A fitted model's guesses for real and hypothetical materials (not calculations).

Calculations on amorphous Fe80Co11P9 with ML-r2SCAN (remark: a learned potential made the glass; the modulus is about 15% above a fully relaxed glass's) yield a Young's modulus (Y) of 148 GPa. Calculations on the ScTi2N3(213) surface (I4/mmm, #139) with ML-r2SCAN yield a surface energy of 1.62 J m⁻².